Predictions of a model fitted to DFT (not first-principles results):

- V2Si (P-4n2): ML-r²SCAN, from the Fermi surface average plasma frequency 1.78 eV